Neural-network predictions (not simulated directly).

We ran ML-r²SCAN on the (10-10) surface plane of Rb6MgO4 (P6_3mc) and found that its γ_surf is 0.27 J/m2.
When the (010) surface of Ca7Mg14MoC (Imma) is calculated with ML-r²SCAN, the γ_surf is 0.69 J/m2.
We ran ML-r²SCAN+rVV10 on the (100) surface plane of K3TaTe4 (Pnma) and found that its γ_surf is 0.26 J/m2.
We ran ML-r²SCAN+rVV10 on the (100) surface of Al2Hf3P8O24F10 (P-1) and found that its γ_surf is 0.29 J/m2.
When the (110) surface plane of Pd4Ge5 (I4/mmm) is calculated with ML-r²SCAN, the γ_surf is 0.70 J/m2.
We ran ML-r²SCAN on the (10-13) surface of HfTi2N3 (P-3m1) and found that its γ_surf is 1.92 J/m2.
We ran ML-r²SCAN+rVV10 on the (1-10) surface of NbSeSBr2 (P-1) and found that its γ_surf is 0.22 J/m2.
We ran ML-r²SCAN+rVV10 on the (010) surface plane of Ti5Ru8Sn3 (Ama2) and found that its γ_surf is 2.56 J/m2.
When the (03-1) surface of C11H10Cl4N2Pd (P-1) is calculated with ML-r²SCAN, the γ_surf is 0.07 J/m2.
When the (101) surface of Li2SrPbO4 (I-42m) is calculated with ML-r²SCAN, the γ_surf is 0.85 J/m2.
When the (131) surface plane of KCu3O4 (Cmmm) is calculated with ML-LDA, the γ_surf is 0.62 J/m2.
We ran ML-r²SCAN on the (10-10) surface plane of SmPtSn (P-62m) and found that its γ_surf is 1.29 J/m2.
We ran ML-r²SCAN on the (100) surface of C14H13ClO4 (P-1) and found that its γ_surf is 0.05 J/m2.
When the (101) surface plane of ZrZnCrF11 (I-4) is calculated with ML-r²SCAN+rVV10, the γ_surf is 0.36 J/m2.
When the (10-11) surface plane of BiTi8As4Te8 (R3m) is calculated with ML-r²SCAN, the γ_surf is 0.41 J/m2.
When the (0001) surface plane of Cd8AlSn7As16 (R3m) is calculated with ML-r²SCAN, the γ_surf is 0.53 J/m2.